Surrogate-model predictions

## C2/m Ni3Sn4(100) on P63/mcm Nb5N6(10-10)
surrogate r²SCAN+rVV10 results
work of separation: 2.87 J m-2

## hexagonal Cr₂AlC (0001)/tetragonal Ti₂N (111) junction
surrogate r²SCAN+rVV10 results
work of separation: 4.65 J m-2

## Pnma PbBr2(001) on R-3m RbHoSe2(10-14)
surrogate r²SCAN+rVV10 results
work of separation: 0.44 J m-2

## C49 ZrSi₂ (001)/scheelite-type CaWO₄ (001) junction
surrogate r²SCAN+rVV10 results
remark: this method failed a lab check: work of separation
work of separation: 0.84 J m-2

## cubic MgPd (110)/orthorhombic Nb₂C (100) junction
surrogate r²SCAN+rVV10 results
work of separation: 2.59 J m-2

## cubic Si (110)/B1 LiH (100) junction
surrogate r²SCAN+rVV10 results
work of separation: 0.43 J m-2

## Fm-3m TaN(100) on Pa-3 ZnSe2(110)
surrogate r²SCAN+rVV10 results
remark: this method failed a lab check: work of separation
work of separation: 1.66 J m-2

## cubic ScAl₃ (111)/hexagonal BaAg₅ (0001) junction
surrogate r²SCAN+rVV10 results
work of separation: 2.27 J m-2